AsB15Se16 in Cm / ML-r2SCAN+rVV10 / me* 0.61 m_0